Estimated by a model fitted to DFT

With surrogate r²SCAN+rVV10, we obtain for orthorhombic HfSi(210) with a tetragonal TiAl3(112) overlayer a W_sep of 3.1 J m-2.

Calculations on tetragonal Ti5Si4(001) with a fcc Rh(111) overlayer with surrogate r²SCAN+rVV10 yield a W_sep of 4.9 J m-2.

Calculations on cubic CaTe(100) with a hexagonal ZrB2(10-11) overlayer with surrogate r²SCAN+rVV10 (remark: this method failed a lab check: work of separation) yield a W_sep of 1.3 J m-2.

Calculations on monoclinic Cu2GeS3(010) with a cubic CeO2(110) overlayer with surrogate r²SCAN+rVV10 yield a W_sep of 1.4 J m-2.

Calculations on cubic HfRu(100) with a NaTl-type LiGa(111) overlayer with surrogate r²SCAN+rVV10 yield a W_sep of 3.1 J m-2.

With surrogate r²SCAN+rVV10, we obtain for a film of TiAl(101) on B-type pentoxide-type Ta2O5(110) (remark: this method failed a lab check: a work of adhesion's change between two substrates) a W_sep of 1.6 J m-2.

With surrogate r²SCAN+rVV10, we obtain for rhombohedral Ba2BiSbO6(10-14) with a cubic CdSe(110) overlayer a W_sep of 0.6 J m-2.

With surrogate r²SCAN+rVV10, we obtain for hexagonal MgB2(10-10) with a bcc Ta(110) overlayer a W_sep of 5.6 J m-2.

Calculations on Pnma IrSi(011) on Pnnm Zr2Se(100) with surrogate r²SCAN+rVV10 yield a W_sep of 2.2 J m-2.

Calculations on orthorhombic FeSe2(101) with a L12 CuAu3(110) overlayer with surrogate r²SCAN+rVV10 (remark: this method failed a lab check: work of separation) yield a W_sep of 1.4 J m-2.

Calculations on a film of TiN(001) on TiO2(101) (rutile type) with surrogate r²SCAN+rVV10 (remark: this method failed a lab check: a work of adhesion's change between two substrates) yield a W_sep of 1.2 J m-2.

Calculations on monoclinic Pd5B2(100) with an orthorhombic RuB2(001) overlayer with surrogate r²SCAN+rVV10 yield a W_sep of 3.6 J m-2.